Output of a DFT surrogate (not first-principles results).

Calculations on the silver indium scandium selenide Ag2InScSe4 [I-4] (temperature: 300 K) with ML-r²SCAN+rVV10 yield a 90% thermal conductivity accumulation frequency of 95 cm-1. With ML-r²SCAN+U, we obtain for Al6Cr7Hf7O37W3 [P-4] (temperature: 300 K) a 90% thermal conductivity accumulation frequency of 160 cm-1. Calculations on CoLa3O6S3W [P-1] (temperature: 300 K) with ML-r2SCAN yield a 90% thermal conductivity accumulation frequency of 222 cm-1. Calculations on CaTaO2N [Pna21] (at 300 K) with ML-r2SCAN yield a 90% thermal conductivity accumulation frequency of 318 cm-1. Calculations on InGaS2 [P2/m] (at 300 K) with ML-r²SCAN+rVV10 yield a 90% thermal conductivity accumulation frequency of 123 cm-1. Calculations on Mg10Zn6Te9S7 [P-43m] (at 300 K) with ML-r2SCAN yield a 90% thermal conductivity accumulation frequency of 78 cm-1. Calculations on BO8S2Sr [P-1] (temperature: 300 K) with ML-r2SCAN yield a 90% thermal conductivity accumulation frequency of 377 cm-1. With ML-r2SCAN, we obtain for CuRbSeS [R3m] (at 300 K) a 90% thermal conductivity accumulation frequency of 70.4 cm-1. With ML-r²SCAN+U, we obtain for Mg2Mn3O10Si2 [P1] (temperature: 300 K) a 90% thermal conductivity accumulation frequency of 196 cm-1. With ML-r²SCAN+rVV10, we obtain for SSe3Te2Zn6 [Fdd2] (temperature: 300 K) a 90% thermal conductivity accumulation frequency of 77 cm-1. With ML-r2SCAN, we obtain for F2Se3SnSr2 [Pnma] (temperature: 300 K) a 90% thermal conductivity accumulation frequency of 122 cm-1. With ML-r2SCAN, we obtain for ZnB10Se16 [Ccce] (at 300 K) a 90% thermal conductivity accumulation frequency of 106 cm-1.